Machine-learning estimates, not calculations

1. rhombohedral KNdTe$_{2}$(0001)/cubic CdTe(111)A interface: surrogate r2SCAN+rVV10 work of separation 0.4 J/m²
2. cubic NiSi$_{2}$(111)/tetragonal NbGa$_{3}$(001) interface: surrogate r2SCAN+rVV10 work of separation 2.5 J/m²
3. orthorhombic CaPtO$_{3}$(010)/orthorhombic AlGaN$_{2}$(010) [wurtzite (10-10)] interface: surrogate r2SCAN+rVV10 work of separation 1.2 J/m²
4. tetragonal NbAs(001)/trigonal Pr$_{2}$O$_{2}$S(01-11) interface: surrogate r2SCAN+rVV10 (remark: this method failed a lab check: work of separation) work of separation 1.6 J/m²
5. cubic Nb(100)/trigonal HfSe$_{2}$(0001) interface: surrogate r2SCAN+rVV10 (remark: this method failed a lab check: work of separation) work of separation 1.8 J/m²
6. I-43d Y2C3(100) on Fm-3m Ir(100): surrogate r2SCAN+rVV10 work of separation 3.6 J/m²
7. cubic CaF$_{2}$(111)/trigonal CaMg$_{2}$Sb$_{2}$(0001) interface: surrogate r2SCAN+rVV10 work of separation 0.7 J/m²
8. tetragonal ZrS(001)/cubic AlSb(110) interface: surrogate r2SCAN+rVV10 (remark: this method failed a lab check: work of separation) work of separation 0.4 J/m²
9. tetragonal TiGa$_{3}$(001)/W(111) [Im-3m] interface: surrogate r2SCAN+rVV10 work of separation 4.5 J/m²
10. orthorhombic BaCu$_{2}$Se$_{2}$(001)/rhombohedral ZnGeO$_{3}$(0001) interface: surrogate r2SCAN+rVV10 work of separation 1 J/m²
11. tetragonal In(101)/hexagonal V$_{2}$AlC(0001) interface: surrogate r2SCAN+rVV10 work of separation 2.9 J/m²
12. P63/mmc PtSn(10-10) on Fm-3m TaC(100): surrogate r2SCAN+rVV10 work of separation 1.3 J/m²